Provenance: each value below was estimated by a machine-learned model emulating the named method, and none was calculated or measured. Some random noise has been added.

Estimated HSE06 predicts the incremental interstitial binding energy for a single Zn2V defect in silicon after capturing an extra F atom between lattice sites (remark: all defects neutral) to be 3.1 eV.
With the estimated HSE06 functional, the defect-defect binding energy for the Mo_Ge substitutional defect and a substitutional Hf atom side by side in germanium (remark: all defects neutral) works out to 1.37 eV.
The table lists the estimated HSE06 pair binding energy (neutral charge states, negative if unbound) for N on the Si sublattice in the first coordination shell of the Ag_i defect in SiGe, ordered as zinc blende (the real alloy is random) as about 1.0 eV.
For the incremental interstitial binding energy for one W atom in an interstitial position attached to a cluster of three N substituted next to a vacancy in germanium (remark: all defects neutral), the estimated HSE06 value is about 4.0 eV.
Applied to substitutional N and one Y atom in place of a host Ge atom in adjacent positions in the germanium lattice, estimated HSE06 gives the binding energy (drop in energy from two distant neutral defects to one neutral pair) as about 2.58 eV.
Within the estimated HSE06 approximation, the association energy (energy released on pairing, with all species neutral) for a pair of adjacent defects in Si (Fd-3m) comprising a single As atom replacing Si and vanadium substituting for Si takes the value 1.2 eV.
Our estimated HSE06 estimate of the neutral-state binding energy for substitutional N immediately neighbouring substitutional Zr on the Si site in silicon is about 2.0 eV.
Estimated neutral binding energy (referenced to the two isolated neutral defects, positive if pairing is favoured) for the nearest-neighbour configuration of Ba on the Ge sublattice and C substituting for Ge in Ge (Fd-3m) (estimated HSE06): 1.16 eV.
We report the estimated HSE06 interstitial binding energy (relative to the existing neutral cluster and a distant neutral interstitial, positive if bound) for Ge (Fd-3m) containing the Au interstitial attached to a vacancy decorated with two Sb on adjacent substitutional sites as 3.8 eV.
For a complex of the Ta interstitial and an interstitial H atom at nearest-neighbour separation in Si (Fd-3m), estimated HSE06 gives the neutral-pair binding energy as 1.60 eV.
